Estimates, from a fitted model

For each compound: ML-estimated formation enthalpy [eV/atom]; ML-estimated volume per atom [Å^3]; ML-estimated Debye temperature [kelvins]; ML-estimated Young's modulus [GPa]; ML-estimated microhardness [GPa]
Hg$_2$GeH$_2$S$_5$ -0.28, 20.7, 180, 33.1, 1.4
Si2PbAu4 -0.05, 18.98, 160, 65, 2.6
Rb2TeO4 [I4/mmm] -1.6, 18.82, 240, 45.5, 2.1
Cd$_2$F$_5$ (cadmium fluoride) -2.2, 13.15, 290, 64, 1.7
CaHgO2 -2.0, 16.65, 230, 59, 3.2
V$_2$As$_{0.71}$S$_{0.29}$C -0.63, 11.82, 560, 271, 7.3
Al-V compound Al$_6$V [Cmcm, No. 63] -0.16, 15.89, 520, 162, 3.9
BiS -0.30, 26.7, 170, 45.4, 1.0
Ce$_2$Lu$_5$H$_3$O$_{12}$ -3.3, 12.16, 370, 165, 9
In0.35Pd1.65 -0.34, 15.45, 270, 145, 2.6
Gd$_3$Bi$_5$O$_{12}$ (gadolinium bismuth oxide) -2.2, 16.21, 280, 99, 4.4
Al-Zn compound Al$_2$Zn$_{11}$ -0.06, 15.45, 340, 110, 3.2
Cu2Ti [P4/nmm] -0.10, 13.34, 380, 147, 3.2
MgSbCl$_5$Br$_2$ -1.2, 29.2, 160, 17.7, 1.0
HfAgNO -1.7, 13.37, 300, 153, 7.5
CuHfI$_6$ (copper hafnium iodide) -0.8, 37.1, 110, 20.2, 1.0